Surrogate-model predictions for materials that may not exist

| formula | space group | theory | direct absorption onset at α = 10 μm⁻¹ [eV] |
|---|---|---|---|
| orthorhombic AgCu3Pd2O6 | Pmna, No. 53 | ML-r²SCAN shifted to the HSE06 gap | 2.23 |
| trigonal Mg3Sn4Ge2I18 | P-31m, No. 162 | ML-r²SCAN+U+rVV10 shifted to the HSE06 gap | 3.07 |
| V6Cu5P2W3O34 | Cc | ML-r²SCAN shifted to the HSE06 gap | 3.76 |
| triclinic LiAmP2S6 | P-1, No. 2 | ML-r²SCAN shifted to the HSE06 gap | 2.51 |